- amorphous Sr$_{0.56}$Si$_{0.44}$O$_{0.909}$N$_{0.354}$: ML-r2SCAN (remark: a learned potential made the glass) predicted gap with tail states 2.71 eV
- Fe8As7N [Cmc21]: ML-r2SCAN bulk modulus 82 GPa
- Rh$_{2}$Pt$_{6}$Sn (100) surface [#44]: ML-r2SCAN surface energy 1.71 J/m²
- Ba$_{2}$Pd$_{3}$Sn$_{5}$ (130) surface [#72]: ML-r2SCAN surface energy 0.72 J/m²
- C4H12O3Si [P21/c], (10-2) surface, from the bulk band edges: ML-r2SCAN ionization potential 6.12 eV
- largely disordered TaY/a-Al$_{2}$O$_{3}$ gate stack: ML-r2SCAN (remark: a learned potential made the glass) unrelaxed work of separation 4.37 J/m²
- chalcopyrite ZnSiSb$_{2}$ (110) surface: ML-r2SCAN ionization potential 4.85 eV
- ThSe$_{2}$ [#166]: ML-HSE06 predicted band gap 2.59 eV
- Ca$_{9}$Mg$_{3}$Ga$_{16}$Au$_{16}$ [#6]: ML-r2SCAN shear modulus 29.2 GPa
- film of AgInO$_{2}$(01$\bar{1}$2) on La$_{2}$Si$_{2}$O$_{7}$(001): ML-r2SCAN+rVV10 (remark: this method failed a lab check) work of separation 1.14 J/m²
- Pm-3m YZn(110) on Imma Zn2SnO4(100) [spinel (110)]: ML-r2SCAN+rVV10 (remark: this method failed a lab check) work of separation 3.28 J/m²
- Sr2LaInO3 [P4/nmm]: ML-r2SCAN formation energy -2.61 eV per atom
- HfCuGe$_{2}$ [#129]: ML-r2SCAN (remark: without LO-TO splitting) highest zone-center phonon frequency 236 cm⁻¹
- Na$_{3}$P$_{11}$ [#60], Tb-on-Na substitution (Tb$_\text{Na}$), at the chemical potential limit most favorable to the defect: ML-r2SCAN+rVV10 with HSE06 band edges (remark: further charges may be stable) formation energy with Fermi level in mid gap 2.32 eV
- SrCdFeF7 [Pnma]: ML-r2SCAN+U (remark: without LO-TO splitting) highest zone-center phonon frequency 561 cm⁻¹
- SiP$_{2}$S$_{7}$ [#205]: ML-r2SCAN bulk modulus 33.1 GPa